{"formula": "YGa on a Ge (100) substrate", "xc": "ML-r2SCAN with HSE06 band edges", "remark": "this method failed a lab check", "ΦBn [eV]": 0.3}
{"formula": "Sr on a diamond (110) substrate", "xc": "ML-r2SCAN with HSE06 band edges", "remark": "this method failed a lab check", "ΦBn [eV]": 3.9}
{"formula": "Ti₂AlN on a BP (001) substrate", "xc": "ML-r2SCAN with HSE06 band edges", "remark": "this method failed a lab check", "ΦBn [eV]": 0.9}
{"formula": "CuS₂ on a Si (100) substrate, with segregated Zr", "xc": "ML-r2SCAN with HSE06 band edges", "remark": "this method failed a lab check", "ΦBn [eV]": 0.1}
{"formula": "CuAl on an AlGaN₂ (101̄0) substrate", "xc": "ML-r2SCAN with HSE06 band edges", "remark": "this method failed a lab check", "ΦBn [eV]": 1.8}
{"formula": "V5Si3 on GaN(000-1)", "xc": "ML-r2SCAN with HSE06 band edges", "remark": "this method failed a lab check", "ΦBn [eV]": 0.6}
{"formula": "Ca₅Ag₃ on a BP (110) substrate", "xc": "ML-r2SCAN with HSE06 band edges", "remark": "this method failed a lab check", "ΦBn [eV]": 1.3}
{"formula": "Mo₃Os on a SiGe (110) substrate", "xc": "ML-r2SCAN with HSE06 band edges", "remark": "this method failed a lab check", "ΦBn [eV]": 0.7}